1. magnesium pyrophosphate (space group C2/m, #12), Li_Mg: ML-r2SCAN with HSE06 band edges (remark: further charges may be stable) (0/-) level's depth below the conduction band minimum 6.11 eV
2. beryllium aluminate (space group Fd-3m, #227), Fe_Be: ML-r2SCAN with HSE06 band edges (remark: further charges may be stable) (0/-) level's depth below the conduction band minimum 1.62 eV
3. ordered LiGaTe0.5Se1.5 (space group C2, #5), Pd_Te: ML-r2SCAN+rVV10 with HSE06 band edges (remark: further charges may be stable) (0/-) level's depth below the conduction band minimum 1.35 eV
4. Li3NbSe2S2 (space group Cmm2, #35), V_Nb: ML-r2SCAN+rVV10 with HSE06 band edges (remark: further charges may be stable) (0/-) level's depth below the conduction band minimum 1.41 eV
5. palladium diphosphide (space group C2/c, #15), C_P: ML-r2SCAN with HSE06 band edges (remark: further charges may be stable) (0/-) level's depth below the conduction band minimum 0.93 eV
6. indium phosphide (space group F-43m, #216), Sn_In: ML-DD-RSH-CAM (remark: further charges may be stable) (0/-) level's depth below the conduction band minimum 0.01 eV
7. Zn2GeSiP4 (space group I-4), O on P's site: ML-r2SCAN with HSE06 band edges (remark: further charges may be stable) (0/-) level's depth below the conduction band minimum 0.81 eV
8. Zn4P6N12S (space group I-43m, #217), S_Zn: ML-r2SCAN with HSE06 band edges (remark: further charges may be stable) (0/-) level's depth below the conduction band minimum 3.48 eV
9. RbAgHgCl4 (space group I4/mcm), S on Cl's site: ML-HSE06 hybrid DFT (remark: further charges may be stable) (0/-) level's depth below the conduction band minimum 1.45 eV
10. yttrium molybdate (space group Pbcn, #60), O_i: ML-HSE06 hybrid DFT (remark: further charges may be stable) (0/-) level's depth below the conduction band minimum 2.24 eV
11. WS2 (space group R3m), Nb on W's site: ML-DD-RSH-CAM (remark: further charges may be stable) (0/-) level's depth below the conduction band minimum 1.56 eV
12. BaO (space group P63/mmc), C on O's site: ML-DD-RSH-CAM (remark: further charges may be stable) (0/-) level's depth below the conduction band minimum 1.30 eV
13. magnesium selenide (space group R3m, #160), F_Se: ML-r2SCAN with HSE06 band edges (remark: further charges may be stable) (0/-) level's depth below the conduction band minimum 0.42 eV
14. Ca2Zr3Se2O6 (space group P1, #1), Zr_i: ML-HSE06 hybrid DFT (remark: further charges may be stable) (0/-) level's depth below the conduction band minimum 0.41 eV
15. SrYCuSe3 (space group Cmcm), Cu vacancy: ML-HSE06 hybrid DFT (remark: further charges may be stable) (0/-) level's depth below the conduction band minimum 1.87 eV
16. InAl2P3 (space group Cc, #9), Ge_P: ML-HSE06 hybrid DFT (remark: further charges may be stable) (0/-) level's depth below the conduction band minimum 1.60 eV
17. RaGeF6 (space group R-3, #148), Sb_Ge: ML-r2SCAN with HSE06 band edges (remark: further charges may be stable) (0/-) level's depth below the conduction band minimum 2.71 eV
18. Ag2ZnGeS4 (space group I-4, #82), N_S: ML-DD-RSH-CAM (remark: further charges may be stable) (0/-) level's depth below the conduction band minimum 1.70 eV
19. Y3GaO6 (space group Cmc2_1, #36), V_O: ML-DD-RSH-CAM (remark: further charges may be stable) (0/-) level's depth below the conduction band minimum 0.83 eV
20. Au3SnP7 (space group P2_1/m, #11), C_P: ML-r2SCAN with HSE06 band edges (remark: further charges may be stable) (0/-) level's depth below the conduction band minimum 0.46 eV
21. SiTeS (space group P-6m2, #187), V_Si: ML-r2SCAN+rVV10 with HSE06 band edges (remark: further charges may be stable) (0/-) level's depth below the conduction band minimum 0.54 eV
22. BaMg2As2 (space group P-3m1), K on Ba's site: ML-HSE06 hybrid DFT (remark: further charges may be stable) (0/-) level's depth below the conduction band minimum 1.68 eV
23. yttrium tantalate (space group P2/c, #13), N_O: ML-HSE06 hybrid DFT (remark: further charges may be stable) (0/-) level's depth below the conduction band minimum 3.75 eV
24. CdRh2O4 (space group Fd-3m), O vacancy: ML-HSE06 hybrid DFT (remark: further charges may be stable) (0/-) level's depth below the conduction band minimum 0.48 eV